Surrogate-model predictions

A vacancy of Hf next to a vacancy of O in HfSiO4 (I41/amd) was studied in ML-estimated HSE06 (remark: shallow levels aren't counted), where its (0/2−) level relative to the valence band maximum equals 1.78 eV.
Within ML-r2SCAN, vacancy-mediated As diffusion on the O sublattice in rutile TiO₂ (charge state -1) is found to have a migration barrier of 2.67 eV.
Within estimated HSE06, a vacancy of O next to interstitial Li in hexagonal La2O3 (P-3m1) is found to have an Eb (positive = bound) for Vac_O•• + Liᵢ• → (Vac_O-Liᵢ)••• of -0.17 eV.
Mn on Ge's site next to interstitial O in zinc-blende SiGe (F-43m) (an ordered alloy) was studied in ML-predicted HSE06 (remark: shallow levels aren't counted), where its (0/−) level's depth below the conduction band minimum equals 0.38 eV.